Surrogate-model predictions for real and hypothetical materials (not calculations)

La2Rh3AgPb4 (P-4m2) by ML-r²SCAN -> resistivity–mean free path product along the best axis 13.1 ×10⁻¹⁶ Ω m²
Ga2PdMnTi2 (#160) by ML-r²SCAN -> resistivity–mean free path product along the best axis 22.2 ×10⁻¹⁶ Ω m²
Al3PtPd3Si (#146) by ML-r²SCAN -> resistivity–mean free path product along the best axis 19.1 ×10⁻¹⁶ Ω m²
PdMnSr (#129) by ML-r²SCAN -> resistivity–mean free path product along the best axis 26.6 ×10⁻¹⁶ Ω m²
Cd2Y2Te (#166) by ML-r²SCAN -> resistivity–mean free path product along the best axis 16.6 ×10⁻¹⁶ Ω m²
Th2CoC2 (I4/mmm) by ML-r²SCAN -> resistivity–mean free path product along the best axis 18.4 ×10⁻¹⁶ Ω m²
Sr2NbCu4O8 (Cmmm) by ML-r²SCAN -> resistivity–mean free path product along the best axis 21.8 ×10⁻¹⁶ Ω m²
ZnSb2Bi (P4/mmm) by ML-r2SCAN+rVV10 -> resistivity–mean free path product along the best axis 8.7 ×10⁻¹⁶ Ω m²
Mg5Pt6Ge (Cmmm) by ML-r²SCAN -> resistivity–mean free path product along the best axis 9.0 ×10⁻¹⁶ Ω m²
Ti3Co4Ga (R-3m) by ML-r²SCAN -> resistivity–mean free path product along the best axis 24.9 ×10⁻¹⁶ Ω m²
Ba2CaSi7NiPt3Rh (#119) by ML-r²SCAN -> resistivity–mean free path product along the best axis 16.5 ×10⁻¹⁶ Ω m²
AuRh2Ca6Te3 (#12) by ML-r2SCAN+rVV10 -> resistivity–mean free path product along the best axis 27.6 ×10⁻¹⁶ Ω m²
Mg10Sc5Si6Au9 (#44) by ML-r²SCAN -> resistivity–mean free path product along the best axis 18.6 ×10⁻¹⁶ Ω m²
Hf5TbSb3 (P63/mcm) by ML-r²SCAN -> resistivity–mean free path product along the best axis 20.0 ×10⁻¹⁶ Ω m²
Zn2Pd3Ca (#194) by ML-r²SCAN -> resistivity–mean free path product along the best axis 11.3 ×10⁻¹⁶ Ω m²
Ga4Rh2Mg3 (#12) by ML-r²SCAN -> resistivity–mean free path product along the best axis 11.9 ×10⁻¹⁶ Ω m²
HfNi14Si (P4/mmm) by ML-r²SCAN -> resistivity–mean free path product along the best axis 11.9 ×10⁻¹⁶ Ω m²
TaPd6Au (P4/mmm) by ML-r²SCAN -> resistivity–mean free path product along the best axis 12.9 ×10⁻¹⁶ Ω m²
Ta14FeRu (P4/mmm) by ML-r²SCAN -> resistivity–mean free path product along the best axis 6.69 ×10⁻¹⁶ Ω m²
Ca6InRu (I4/mmm) by ML-r²SCAN -> resistivity–mean free path product along the best axis 20.0 ×10⁻¹⁶ Ω m²
La4YN5 (I4/m) by ML-r2SCAN+rVV10 -> resistivity–mean free path product along the best axis 440 ×10⁻¹⁶ Ω m²
AlSrTeO6 (#163) by ML-r²SCAN -> resistivity–mean free path product along the best axis 48.0 ×10⁻¹⁶ Ω m²
PrCoGe3 (Cmmm) by ML-r²SCAN -> resistivity–mean free path product along the best axis 15.1 ×10⁻¹⁶ Ω m²
Ta2Ti4C3Sb3 (#15) by ML-r²SCAN -> resistivity–mean free path product along the best axis 13.1 ×10⁻¹⁶ Ω m²
Sr9Y2Al3Au8 (Cm) by ML-r²SCAN -> resistivity–mean free path product along the best axis 24.6 ×10⁻¹⁶ Ω m²
ZrMn2Pd4 (P-1) by ML-r²SCAN -> resistivity–mean free path product along the best axis 18.2 ×10⁻¹⁶ Ω m²
Pt4Co3In3Zr6Ba2 (#65) by ML-r²SCAN -> resistivity–mean free path product along the best axis 17.1 ×10⁻¹⁶ Ω m²
Ga4Fe9LaC (#140) by ML-r²SCAN -> resistivity–mean free path product along the best axis 21.1 ×10⁻¹⁶ Ω m²
Pu2Pt3Si5 (Ibam) by ML-r²SCAN -> resistivity–mean free path product along the best axis 35.2 ×10⁻¹⁶ Ω m²
Ta2Pd3Ga (P63/mmc) by ML-r²SCAN -> resistivity–mean free path product along the best axis 10.1 ×10⁻¹⁶ Ω m²
BiAu9Mg2 (#123) by ML-r²SCAN -> resistivity–mean free path product along the best axis 13.2 ×10⁻¹⁶ Ω m²
Zn3Ir2MgSi2 (#160) by ML-r²SCAN -> resistivity–mean free path product along the best axis 11.3 ×10⁻¹⁶ Ω m²